# Properties predicted by machine learning for real and hypothetical materials (not calculations)

With ML-r2SCAN+rVV10, we obtain for InHgSb<sub>2</sub> (#166) a bulk modulus B of 55 GPa.

With ML-r2SCAN+rVV10, we obtain for C15H13N3O5 (P-1) a conduction-band effective mass of 8.1 m0.

Calculations on a film of Ta<sub>2</sub>Co on InAlAs<sub>2</sub>(110) with ML-r2SCAN with HSE06 band edges (remark: this method failed a lab check) yield an electron barrier height of 0.47 eV.

With ML-r2SCAN, we obtain for a film of ScNi on BP(001) an interfacial energy of 0.09 J/m².

With ML-r2SCAN, we obtain for Cu<sub>2</sub>Dy<sub>2</sub>O<sub>5</sub> (#33) an elastic shear modulus of 55 GPa.

Calculations on a MnO<sub>2</sub>(110)/Co<sub>2</sub>Si(100) stack with ML-r2SCAN+rVV10 (remark: this method failed a lab check) yield a work of separation W<sub>sep</sub> of 3.14 J/m².

With ML-r2SCAN with HSE06 band edges, we obtain for a film of LaNi<sub>3</sub> on c-BN(110) (remark: this method failed a lab check) an electron barrier height of 2.29 eV.

Calculations on Fe-Ni-B amorphous alloy (17 at.% Ni and 10 at.% B, balance Fe) with ML-r2SCAN (remark: a learned potential made the glass) yield an energy of formation ΔE<sub>f</sub> of 0.07 eV atom⁻¹.

Calculations on amorphous magnesium silicon aluminum titanium oxide (Si/(Mg+Si+Al+Ti) = 0.33, Al/(Mg+Si+Al+Ti) = 0.1, Ti/(Mg+Si+Al+Ti) = 0.05) with an ML model of a learned potential yield a mass density ρ<sub>m</sub> of 2.77 g/cm3.

With ML-r2SCAN, we obtain for Ca3YAl2Sn9Ge3 (P2/m) a plasma frequency ω<sub>p</sub> of 3.68 eV.

With ML-r2SCAN+rVV10, we obtain for the Cu(001)/TiO<sub>2</sub>(110) (rutile structure) interface (remark: this method failed a lab check) a work of separation W<sub>sep</sub> of 1.36 J/m².

With ML-r2SCAN+U, we obtain for a neutral O vacancy in Te3O8 (Pbam) (O-rich) an E<sub>form</sub> of 1.42 eV.